These calculated values have been blurred a little, so none is exact

## wurtzite gallium mononitride (space group P6₃mc), Li substituting for Ga complexed with C substituting for Ga
approximate HSE06 results
remark: the host may rearrange around C_Ga–Li_Ga(+2)
ε(+1/+2) − E_v: 0.03 eV

## ferroelectric orthorhombic hafnium(IV) oxide, Hf vacancy complexed with Zr substituting for Hf
approximate HSE06 results
remark: Zr_Hf–v_Hf(0) has rearranged away from the named sites; the host may rearrange around Zr_Hf–v_Hf(0); the host may rearrange around Zr_Hf–v_Hf(-1); Zr_Hf–v_Hf can rearrange into a lower defect
ε(-1/0) − E_v: 1.4 eV

## monoclinic zirconium(IV) oxide, Mg substituting for Zr complexed with Ge substituting for Zr
approximate HSE06 results
ε(-4/-2) − E_v: 4.4 eV

## 4H-carborundum, C vacancy complexed with B substituting for Si
approximate HSE06 results
ε(-1/0) − E_v: 2.59 eV